Surrogate-model predictions

Task: estimate the ML-estimated r2SCAN meta-GGA result for diffusion of interstitial Sr in wurtzite zinc monoxide (P6_3mc, no. 186) (charge state +2).
Answer: migration barrier 0.66 eV